# Neural-network predictions for real and hypothetical materials

With ML-r²SCAN, we obtain for ordered Sn0.5Ge0.5 (Pnnm, No. 58) a compressional wave velocity of 4.26 km s⁻¹.
With ML-r²SCAN, we obtain for La26Si2Ni14Sn23Sb7 (P-62m) a modulus of elasticity of 87 GPa.
Calculations on a tetragonal MoO2(100)/cubic LaNi2(110) stack with ML-r2SCAN+rVV10 yield a ΔΦ (MoO2 relative to LaNi2) of 3.21 eV.
With ML-r²SCAN, we obtain for Co10Fe15Mn2Ru3Zr30 (Cmmm, No. 65) a spin polarization at the Fermi level of 6 %.
With ML-r²SCAN, we obtain for the manganese zinc silicide MnZnSi (P3m1, No. 156) a spin polarization at the Fermi level of -10 %.
With ML-r2SCAN+rVV10, we obtain for the indium gold telluride InAu2Te4 (P-42m, No. 111) an ωp,max of 3.29 eV.
Calculations on the strontium yttrium zirconium oxide Sr2YZrO6 (P21/c, No. 14) with ML-r²SCAN yield a λ_dip (reflectance) of 578 nm.
With ML-r²SCAN, we obtain for Hf2Cr9Si4Ni3RuPt39 (Pmmn) a visible transmittance T_vis at a film thickness of 10 nm of 17.3 %.
Calculations on YN4Pd2 (P42/mnm) with ML-r²SCAN yield a localized surface plasmon resonance quality factor −ε1/ε2 at 633 nm of 0.04.
Calculations on GeP9Y2 (P-31m, No. 162) with ML-r²SCAN yield a percentage of solar radiation absorbed by an opaque slab of 58.9 %.
With ML-r2SCAN shifted to the HSE06 gap, we obtain for CsLiMgH4 (R3m) a limiting efficiency of a 0.5-micrometre-thick solar cell based on the direct absorption spectrum of 0.0 %.
With ML-r2SCAN with HSE06 band edges, we obtain for a Mg atom occupying an Er lattice site in sodium erbium sulfide NaErS2 (R-3m, No. 166) (remark: further charges may be stable; 4f levels left out) a (0/-) CTL below the CBM of 2.82 eV.